Compound	Method	Remark	Work of separation W_sep [J/m^2]
Ir(001) deposited on B-terminated W2B(001)	ML-r²SCAN+rVV10	this method failed a lab check	5.54
Cu(001) on NiGe(111) (MnP structure)	ML-r²SCAN+rVV10	this method failed a lab check	2.77
Au(111) deposited on TiAl-terminated Ti3AlN(111)	ML-r²SCAN+rVV10	this method failed a lab check	4.03
CoAl(110) deposited on rock salt-type TaN(110)	ML-r²SCAN+rVV10	this method failed a lab check	3.75
CuAu(101) deposited on Ti2N(101)	ML-r²SCAN+rVV10	this method failed a lab check	2.89
Au(001) deposited on RuB2(210)	ML-r²SCAN+rVV10	this method failed a lab check	2.70
Ta(110) deposited on Si2N2O(110)	ML-r²SCAN+rVV10	this method failed a lab check	2.67
Ce(111) deposited on B-terminated MgB2(0001)	ML-r²SCAN+rVV10	this method failed a lab check	5.35
Ga(010) deposited on WO3(001)	ML-r²SCAN+rVV10	this method failed a lab check	0.84
Ir(111) deposited on LiYF4(112)	ML-r²SCAN+rVV10	this method failed a lab check	0.53
Pb(001) deposited on rutile-type TiO2(110)	ML-r²SCAN+rVV10	this method failed a lab check	0.79
Al3Sc(111) on BaO(001) (rock salt structure)	ML-r²SCAN+rVV10	this method failed a lab check	0.98